Machine-learning estimates, not calculations

Fd-3m NdMg2(111) on Fm-3m K2Se(111) was studied in surrogate r²SCAN+rVV10 (remark: this method failed a lab check: work of separation), where its work of separation (WoS) equals 0.5 J/m^2. Within surrogate r²SCAN+rVV10, I4/mcm Nb5Si3(100) on Pm-3n V3Sn(100) is found to have a work of separation (WoS) of 4.1 J/m^2.